Estimated by a model fitted to DFT

compound	method	remark	result
face-centered cubic Th(111)/cubic MgPd(110) junction	ML-estimated r2SCAN+rVV10	-	work of separation per unit area 2.41 J m-2
rhombohedral RbLuSe2(0001)/trigonal Pd3P2S8(0001) junction	ML-estimated r2SCAN+rVV10	-	work of separation per unit area 0.56 J m-2
hexagonal Ta5N6(0001)/cubic K2Se(111) junction	ML-estimated r2SCAN+rVV10	this method failed a lab check: work of separation	work of separation per unit area 1.88 J m-2
cubic SrPd2(111)/Cu3Au-type HfIr3(111) junction	ML-estimated r2SCAN+rVV10	-	work of separation per unit area 3.13 J m-2
P63/mmc Ti2AlC(0001) on P63mc AlN(0001)A	ML-estimated r2SCAN+rVV10	this method failed a lab check: work of separation	work of separation per unit area 4.3 J m-2
D019 Ti3Al(0001)/rhombohedral ZnGeO3(0001) junction	ML-estimated r2SCAN+rVV10	this method failed a lab check: work of separation	work of separation per unit area 2.11 J m-2
cubic Na2Se(111)/tetragonal LaCuOS(102) junction	ML-estimated r2SCAN+rVV10	-	work of separation per unit area 0.44 J m-2
orthorhombic Ni3B(010)/hexagonal MoS2(0001) junction	ML-estimated r2SCAN+rVV10	this method failed a lab check: work of separation	work of separation per unit area 1.76 J m-2
CsCl-type TbMg(110)/C49 ZrSi2(021) junction	ML-estimated r2SCAN+rVV10	-	work of separation per unit area 2.53 J m-2
hexagonal Ho(0001)/hexagonal Ru7B3(0001) junction	ML-estimated r2SCAN+rVV10	-	work of separation per unit area 4.68 J m-2
Fm-3m Pt(111) on P4/mmm TaRu(101)	ML-estimated r2SCAN+rVV10	-	work of separation per unit area 5.58 J m-2
3C-Ag(110)/body-centered cubic Nb(110) junction	ML-estimated r2SCAN+rVV10	-	work of separation per unit area 2.9 J m-2
RuAl(110) on CuAl2-type Ta2Si(112)	ML-estimated r2SCAN+rVV10	this method has passed no lab check, and failed one on pairs that react	interface separation energy 4.23 J m-2
tetragonal FePt(100)/trigonal GeO2(10-10) junction	ML-estimated r2SCAN+rVV10	this method failed a lab check: work of separation	work of separation per unit area 2.41 J m-2
tetragonal Mo2N(100)/C11b TaNi2(110) junction	ML-estimated r2SCAN+rVV10	-	work of separation per unit area 4.19 J m-2
hexagonal PbI2(0001)/cubic Si(110) junction	ML-estimated r2SCAN+rVV10	-	work of separation per unit area 0.25 J m-2